Take the ML-estimated heat of formation of BiS0.81Se0.19I to be -0.39 eV atom⁻¹.
Take the ML-estimated heat of formation of La0.88Y0.12H3 to be -0.59 eV atom⁻¹.
Take the ML-estimated heat of formation of iron(III) iodide (FeI3) to be -0.18 eV atom⁻¹.
Take the ML-estimated heat of formation of Cs4Mn3F10 to be -3.0 eV atom⁻¹.
Take the ML-estimated heat of formation of Pnma FeBi2O4 to be -1.2 eV atom⁻¹.
Take the ML-estimated heat of formation of Rb2CrSb2O4F6 to be -2.4 eV atom⁻¹.
Take the ML-estimated heat of formation of Mo2.53Pt0.47 to be -0.12 eV atom⁻¹.
Take the ML-estimated heat of formation of Ti5S6 to be -1.6 eV atom⁻¹.
Take the ML-estimated heat of formation of GdRh3 to be -0.54 eV atom⁻¹.